# Properties predicted by machine learning for possibly hypothetical materials (not calculations)

ML-DFT-r2SCAN run on CdTiGe2O7 [No. 166], evaluated at temperature T = 300 K finished: lattice contribution to the thermal diffusivity = 1.39 mm²/s
ML-DFT-r2SCAN run on Gd3InO6 [No. 36], evaluated at temperature T = 300 K finished: lattice contribution to the thermal diffusivity = 1.72 mm²/s
ML-r2SCAN+rVV10 run on ordered K3Ce2TlSe4.5S1.5 [No. 8], evaluated at temperature T = 300 K finished: lattice contribution to the thermal diffusivity = 0.55 mm²/s
ML-r2SCAN+rVV10 run on PtHfTeSe6 [P2/m], at 300 K finished: lattice contribution to the thermal diffusivity = 2.76 mm²/s
ML-r2SCAN+U run on BaCoF4 [No. 14], evaluated at temperature T = 300 K finished: lattice contribution to the thermal diffusivity = 0.60 mm²/s
ML-r2SCAN+U run on Ca3NiO4 [R-3], at 300 K finished: lattice contribution to the thermal diffusivity = 2.47 mm²/s
ML-r2SCAN+rVV10 run on BaYBiTe3Se4 [No. 9], evaluated at temperature T = 300 K finished: lattice contribution to the thermal diffusivity = 0.47 mm²/s
ML-r2SCAN+rVV10 run on AlCrInSbTe6 [No. 11], evaluated at temperature T = 300 K finished: lattice contribution to the thermal diffusivity = 1.18 mm²/s